P42/mnm MgF2(101) on Pm-3m KHgF3(100) by ML-r2SCAN+rVV10 => interface dipole barrier 1.6 eV
Ga₂Fe₉AgSn₄ (P2/m, No. 10) by ML-r2SCAN => heat of formation with spin-orbit effects included 0.1 eV/atom
MgCdTe2 (R3m), Li on Mg's site by ML-HSE06 (remark: further charges may be stable) => (0/−) defect level below the bottom of the conduction band 2.1 eV
C₁₈H₁₂N₄O₄ (P-1, No. 2) by ML-r2SCAN+rVV10 => estimated direct band gap deformation potential ∂Eg,dir/∂ln V 1.1 eV
Pd₂CuAu₃ (P4/mmm, No. 123) by ML-r2SCAN => reflectance at 550 nm 59 %
Ba₂Pd₃CuO₄ (P-4m2, No. 115) by ML-r2SCAN => interband part of Im ε(ω) at a photon energy of 0.75 eV 4.7
La₉Ti₂Ir₂Pt₃ (P2, No. 3) by ML-r2SCAN => reflectance at 450 nm 45 %
ordered La₃InSe₀.₅S₁.₅ (C2/m, No. 12) by ML-r2SCAN+rVV10 => interband part of Im ε(ω) at a photon energy of 1.25 eV 18